Estimates, from a fitted model

Figure 3. Structure of AlS, whose ML-estimated C12 is 30 GPa.